A fitted model's guesses.

WFe4 (I4/m) by ML-r2SCAN meta-GGA -> free-carrier plasma frequency 4.30 eV
Fe15Co(001) slab (P4/n) by ML-r2SCAN meta-GGA -> surface energy γ 2.55 J/m2
Zr (P6/mmm), dilute limit of Cr doping by ML-r2SCAN meta-GGA -> heat of solution with respect to the pure elemental solute 0.77 eV
La4In2SnAu5 (P63/mmc) by ML-r2SCAN meta-GGA -> predicted E_gap 0.00 eV